Approximate values: calculated results with some random noise added.

The approximate DFT (r2SCAN) prediction for the energy for Ga-site substitution in the GaSb interior with respect to the main interfacial site of the InAs/GaSb(001) heterojunction with an interfacial Cd_Ga defect (incorporated dose: 1.33x10^14 at/cm2) is about 0.03 eV.
The short answer is that the approximate hybrid DFT (HSE06) energy for Ga-site substitution in the GaAs interior with respect to the main interfacial site for Ge in place of Ga or In at the interface of In0.25Ga0.75As on GaAs(001) (1.56×10¹⁴ per cm²) is about 0.00 eV.
Using approximate hybrid DFT (HSE06), we find that the energy difference ΔE (As site in the 2nd GaAs atomic plane minus main interfacial site) for the Al0.25Ga0.75As/GaAs(001) heterojunction with an interfacial Sb_As defect (incorporated dose: 1.56x10^14 at/cm2) is about -0.02 eV.
For substitutional Bi on Ge or Si sites at the Ge/Si0.25Ge0.75(001) interface (incorporated dose: 1.59x10^14 at/cm2) (remark: the alloy is an ordered stand-in), approximate hybrid DFT (HSE06) gives the energy on the substitutional site in the interior of Ge relative to the main interface site as about 0.0 eV.
With approximate DFT (r2SCAN), the E(P site, 7th In0.5Ga0.5P atomic layer) − E(main interface site) for S in place of P at the interface of In0.5Al0.5P on In0.5Ga0.5P(001) (1.55×10¹⁴ per cm²) is 0.04 eV.
For the energy for Si-site substitution in the Si0.75Ge0.25 interior with respect to the main interfacial site for Pb in place of Ge or Si at the interface of Si0.75Ge0.25 on Si(110) (1.19×10¹⁴ per cm²) (remark: the alloy is an ordered stand-in), the approximate hybrid DFT (HSE06) value is 0.07 eV.
For substitutional In on Ge or Si sites at the Ge/Si(111) interface (incorporated dose: 1.95x10^14 at/cm2), the ΔE vs. main interface site (Si site, atomic layer 1 of Si) expected from approximate DFT (r2SCAN) is about 0.20 eV.
Checked the approximate hybrid DFT (HSE06) ΔE vs. main interface site (Si site, 3rd atomic layer of Si0.75Ge0.25) for Tl substituting for Ge or Si at the Si/Si0.75Ge0.25(001) interface (incorporated dose: 1.66x10^14 at/cm2) (remark: the alloy is an ordered stand-in) and got about 0.0 eV.
We report the approximate DFT (r2SCAN) energy for In-site substitution in the InP interior with respect to the main interfacial site for Cd_Ga or Cd_In at the In0.5Ga0.5As/InP(001) interface (incorporated dose: 1.43x10^14 at/cm2) as 0.24 eV.
Approximate hybrid DFT (HSE06) puts the impurity energy on the N sublattice in the fourth atomic plane of GaN, referenced to the principal interfacial site for the AlN/GaN(0001) heterojunction with an interfacial Sb_N defect (incorporated dose: 2.85x10^14 at/cm2) at 0.01 eV.
With the approximate hybrid DFT (HSE06) functional, the energy with respect to the main interfacial site when replacing arsenic in the first atomic layer of GaAs for S_As or S_P at the In0.5Ga0.5P/GaAs(001) interface (incorporated dose: 1.56x10^14 at/cm2) works out to about 0.07 eV.
The energy difference, bulk interstitial in GaN minus principal interface site obtained with approximate DFT (r2SCAN) for In0.25Ga0.75N on GaN(0001) with Cu incorporated interstitially at the interface (incorporated dose: 2.85x10^14 at/cm2) is about 0.49 eV.
